Estimates, from a fitted model

For each compound: ML-estimated highest zone-centre phonon frequency [wavenumbers]; ML-estimated thermal conductivity κ [W/(m K)]; ML-estimated volume per atom [Å³/atom]; ML-estimated enthalpy of formation [eV per atom]
Fe₀.₉₈Ga₀.₀₂O₂H₂ is 3617 3.99 8.23 -1.2
ZnGeSb₂ is 237 7.4 28.1 -0.08
Zr12H2O25 is 1119 3.14 11.41 -3.6
TiSiSe₄ is 505 1.54 23.5 -0.9
K4Cd3F10 is 430 2.43 16.74 -2.7
Na₂Li₂HgP₂ is 426 1.93 21.6 -0.52
SrLi₃Al₃TeS₆ is 531 1.34 21.6 -1.5
NaInH₂CO₅ is 2906 1.81 10.69 -1.6
tetragonal EuCu₂P₂ [I4/mmm] is 315 10.9 16.81 -0.75
SrMn2O3 is 468 3.56 13.05 -2.4
NbSe₁.₄₇S₀.₅₃ is 368 4.74 21.2 -1.0
NdCo₇O₁₂ is 694 7.0 9.36 -1.6
Li₂SbC is 1000 11.0 16.76 -0.14
DyTe₂C₂ is 1446 3.32 23.4 -0.34
LuEuSi₄N₇ is 1042 8.6 11.64 -1.5
ZrSe0.4Te1.6 is 234 2.62 28.7 -1.1
KBa₂ClO₆ is 895 1.17 15.95 -1.8
monoclinic Mg₂As₁.₇P₀.₃O₇ [C2/m] is 1100 4.00 11.63 -2.3
tetragonal NaGa₅S₈ [P-42m] is 416 2.35 22.0 -1.0
Te₄MoRh is 275 5.7 24.3 -0.30
Ti₃N₂ is 602 22.6 11.32 -1.6
Sb₄As₄H₁₂I₂O₁₉ is 2264 1.14 13.77 -1.2
Si₃Ag₈Te₄S₆ is 518 0.279 24.0 -0.33
Mg₂As₁.₁₆P₀.₈₄O₇ is 1190 4.12 11.29 -2.5
La₁.₈₈Sr₀.₁₂MnNiO₆Pb₀.₁ is 665 2.74 11.79 -2.8
CeMnO4 is 685 5.2 11.86 -2.9
YCu₂Br₄ is 221 0.68 26.3 -1.3
SrMnSb is 205 3.33 28.2 -0.72
Sr5Gd2O10 is 566 2.08 15.93 -3.0
Ba₂CoO₆Se is 768 2.06 13.82 -2.1
Al₁.₂Ga₀.₈O₃ is 789 9.8 9.20 -3.0
Ba₂NiCrO₆ is 776 2.11 13.34 -2.3